{"compound": "β-Al0.5In0.25Ga1.25O3/β-Al0.75Ga1.25O3 on β-AlIn0.25Ga0.75O3(001)", "method": "an ML model of a dielectric-dependent hybrid+SOC", "remark": "this method failed a lab check", "valence band lineup (β-Al0.5In0.25Ga1.25O3 measured from β-Al0.75Ga1.25O3) [eV]": 0.1}
{"compound": "SrHfO3/Pb0.5Ba0.5HfO3 grown on LaScO3(001)", "method": "an ML model of a dielectric-dependent hybrid+SOC", "remark": "this method failed a lab check", "valence band lineup (SrHfO3 measured from Ba0.5Pb0.5HfO3) [eV]": -0.9}
{"compound": "β-Al0.75In0.5Ga0.75O3/β-AlGa0.5In0.5O3 grown on β-Al0.5In0.5GaO3(010)", "method": "an ML model of a dielectric-dependent hybrid+SOC", "remark": "this method failed a lab check", "valence band lineup (β-Al0.75In0.5Ga0.75O3 measured from β-AlIn0.5Ga0.5O3) [eV]": 0.1}
{"compound": "PbSn0.75Zr0.25O3/BaSnO3 grown on SrHf0.75Sn0.25O3(001)", "method": "an ML model of a dielectric-dependent hybrid+SOC", "remark": "this method failed a lab check", "valence band lineup (PbZr0.25Sn0.75O3 measured from BaSnO3) [eV]": 1.1}
{"compound": "Pb0.5Ba0.5TiO3/KNbO3 grown on SrHfO3(001)", "method": "an ML model of a dielectric-dependent hybrid+SOC", "remark": "this method failed a lab check", "valence band lineup (Ba0.5Pb0.5TiO3 measured from KNbO3) [eV]": 0.4}
{"compound": "Ca0.5Pb0.5Zr0.25Hf0.75O3/La0.5Bi0.5Sc0.5Lu0.5O3 on SrTiO3(001)", "method": "an ML model of a dielectric-dependent hybrid+SOC", "remark": "this method failed a lab check", "valence band lineup (Ca0.5Pb0.5Zr0.25Hf0.75O3 measured from La0.5Bi0.5Sc0.5Lu0.5O3) [eV]": 0.2}
{"compound": "β-AlGaO3/β-Al0.75Ga1.25O3 on β-Al0.75Ga1.25O3(−201)", "method": "an ML model of a dielectric-dependent hybrid+SOC", "remark": "this method failed a lab check", "valence band lineup (β-AlGaO3 measured from β-Al0.75Ga1.25O3) [eV]": -0.1}
{"compound": "β-Ga1.5Al0.5O3/β-In0.5Al1.5O3 grown on β-Al1.25In0.25Ga0.5O3(001)", "method": "an ML model of a dielectric-dependent hybrid+SOC", "remark": "this method failed a lab check", "valence band lineup (β-Al0.5Ga1.5O3 measured from β-Al1.5In0.5O3) [eV]": 0.2}
{"compound": "Ca0.5Ba0.5SnO3/LaGa0.5Al0.5O3 grown on K0.5Ag0.5TaO3(001)", "method": "an ML model of a dielectric-dependent hybrid+SOC", "remark": "this method failed a lab check", "valence band lineup (Ba0.5Ca0.5SnO3 measured from LaAl0.5Ga0.5O3) [eV]": -0.8}
{"compound": "β-Ga1.5In0.5O3/β-In0.25Al0.75GaO3 grown on β-Al0.5Ga1.5O3(001)", "method": "an ML model of a dielectric-dependent hybrid+SOC", "remark": "this method failed a lab check", "valence band lineup (β-In0.5Ga1.5O3 measured from β-Al0.75In0.25GaO3) [eV]": 0.2}
{"compound": "BiSc0.25Al0.75O3/K0.5Ag0.5Ta0.5Sb0.5O3 grown on YGaO3(001)", "method": "an ML model of a dielectric-dependent hybrid+SOC", "remark": "this method failed a lab check", "valence band lineup (BiAl0.75Sc0.25O3 measured from K0.5Ag0.5Ta0.5Sb0.5O3) [eV]": 0.7}
{"compound": "β-AlGaO3/β-Al0.25In0.5Ga1.25O3 grown on β-Al1.5Ga0.5O3(−201)", "method": "an ML model of a dielectric-dependent hybrid+SOC", "remark": "this method failed a lab check", "valence band lineup (β-AlGaO3 measured from β-Al0.25In0.5Ga1.25O3) [eV]": -0.6}